Neural-network predictions for real and hypothetical materials (not first-principles results):

Calculations on ZrO$_{2}$($\bar{1}$11) (baddeleyite type) with a W(110) overlayer with ML-r2SCAN+rVV10 (remark: this method failed a lab check) yield an interfacial cleavage energy of 1.85 J/m².

With ML-r2SCAN, we obtain for dilute-limit Ge incorporation in scandium (Sc) [P6$_{3}$/mmc, hexagonal] a solution energy relative to the elemental solute of -1.61 eV.

With ML-r2SCAN, we obtain for the CsCl-type TlTm(221) surface a WF of 3.59 eV.

Calculations on the Pt$_{3}$Ta(110) surface [Pm$\bar{3}$m, cubic] with an ML model of the study of adsorption in HSE06 (starting from r2SCAN's structures) yield a ΔE_H* (HSE06) of -0.65 eV.

With ML-DD-r2SCANH with spin-orbit coupling, we obtain for KNbO$_{8}$P$_{2}$ [P2$_{1}$/c, monoclinic] a predicted band gap E$_{g}$ of 7.01 eV.

With ML-HSE06 with spin–orbit coupling, we obtain for the Ga$_{0.5625}$In$_{0.4375}$Sb–Al$_{0.5}$In$_{0.5}$Sb heterointerface, pseudomorphic on InAs(001) (remark: this method failed a lab check) a valence band offset (first layer relative to the second layer) of 0.22 eV.

Calculations on the Al$_{2}$Ir$_{3}$Sr(30$\bar{3}$1) surface [P6/mmm, hexagonal] with ML-r2SCAN yield a WF of 3.90 eV.

Calculations on AlHf$_{6}$Sc$_{7}$TiZr [Pc, monoclinic] with ML-HSE06 yield a predicted band gap E$_{g}$ of 0.00 eV.

With ML-r2SCAN+rVV10, we obtain for a-B–Si–La–O (18.6 at.% B, 10.2 at.% Si, 9.1 at.% La and 62 at.% O) (remark: a learned potential made the glass) a Young's modulus of elasticity of 59 GPa.

With ML-r2SCAN, we obtain for PtTh3O8 [I-43m] a formation energy of -3.23 eV per atom.

Calculations on Au$_{2}$La$_{3}$Zn$_{3}$ [Cmcm, orthorhombic] with ML-r2SCAN yield a predicted band gap E$_{g}$ of 0.00 eV.

With ML-HSE06, we obtain for O$_{4}$RbSTl [Cmcm, orthorhombic] a predicted band gap E$_{g}$ of 5.03 eV.

Calculations on Sr(10$\bar{1}$0) [P6$_{3}$/mmc]/CaCN$_{2}$(01$\bar{1}$2) [R$\bar{3}$m] with ML-r2SCAN+rVV10 with HSE06 band edges (remark: this method failed a lab check) yield a φ$_{Bn}$ of 1.11 eV.

Calculations on the ClMo$_{3}$V$_{2}$(110) surface [I$\bar{4}$m2, tetragonal] with ML-PBEsol yield a specific surface energy of 1.95 J/m².

Calculations on Li on Ca's site in Ca4Sb2O [I4/mmm] with ML-r2SCAN+rVV10 with HSE06 band edges (remark: further charges may be stable) yield a trap level E$_{t}$ − E$_{v}$ (−1/0) of 0.00 eV.

Calculations on Fm-3m MgO(100) on Fm-3m LiBr(100) with ML-r2SCAN+rVV10 with HSE06 band edges yield a valence band offset (film relative to the substrate) of 0.26 eV.

Calculations on a-InLaTe (atomic ratio In:La:Te = 34:10:56) with ML-r2SCAN+rVV10 (remark: a learned potential made the glass) yield a Young's modulus of elasticity of 30.5 GPa.

Calculations on W$_{3}$Fe on an Al$_{2}$O$_{3}$ substrate with ML-r2SCAN (remark: a learned potential made the glass; this method failed a lab check) yield an effective gate work function φ$_{m}$,eff of 4.09 eV.

Calculations on the In$_{0.75}$Ga$_{0.25}$As$_{0.6875}$P$_{0.3125}$–In$_{0.375}$Al$_{0.25}$Ga$_{0.375}$As heterointerface, pseudomorphic on GaSb(110) with ML-HSE06 with spin–orbit coupling (remark: this method failed a lab check) yield a valence band offset (first layer relative to the second layer) of -0.05 eV.

Calculations on Cu2MgGeSe4 [I-42m] with ML-r2SCAN yield an ε$_{∞}$ (r2SCAN) of 9.7.

Calculations on Sc$_{i}$ in DyNbS$_{4}$ [I4$_{1}$/a, tetragonal] with an ML model of the study of a defect (r2SCAN, against HSE06's band edges) (remark: further charges may be stable) yield a ΔE$_{f}$ of the defect at midgap under optimal growth conditions for its formation of 1.56 eV.

Calculations on S$_{2}$SnTi [P6$_{3}$/mmc, hexagonal] with ML-r2SCAN yield a resistivity ρ at 300 K of 37.4 μΩ cm.

Calculations on InGaP$_{2}$ covered by Al$_{0.5}$Ti$_{0.5}$O$_{1.5}$N$_{0.17}$ with ML-r2SCAN with hybrid band edges (remark: a learned potential made the glass; this method failed a lab check) yield a conduction band discontinuity (insulator relative to the semiconductor) of 0.97 eV.

With ML-r2SCAN+rVV10, we obtain for I41/amd Sn(100) on Pnma Ir2Si(100) (remark: this method failed a lab check) a work of separation (WoS) of 3.44 J/m².